Estimates for ideal, clean interfaces

formula  theory  remark  result
lanthanum phosphide (100) on top of lanthanum fluorosulfide (001)  ML-r²SCAN+rVV10  -  work of interfacial separation 0.5 J/m^2
Pb(111) on CaTiO3(001) (orthorhombic perovskite structure)  ML-r²SCAN+rVV10  this method failed a lab check: a work of adhesion's change between two substrates  work of separation (WoS) 0.4 J/m^2
antimony(0001) on top of CoSn(0001)  ML-r²SCAN+rVV10  -  work of interfacial separation 1.8 J/m^2
ceria(110) on top of lead telluride (100)  ML-r²SCAN+rVV10  -  work of interfacial separation 0.6 J/m^2
thorium mononitride (111) on top of aluminum arsenide (110)  ML-r²SCAN+rVV10  this method failed a lab check: work of separation  work of interfacial separation 2.1 J/m^2
tantalum diarsenide (20-1) on top of SrCaSi(100)  ML-r²SCAN+rVV10  this method failed a lab check: work of separation  work of interfacial separation 1.4 J/m^2
rhenium(0001) on top of bismuth ruthenate (110)  ML-r²SCAN+rVV10  -  work of interfacial separation 3.3 J/m^2
P4mm BaTiO3(110) on Pbam PbZrO3(001)  ML-r²SCAN+rVV10  -  work of interfacial separation 1.3 J/m^2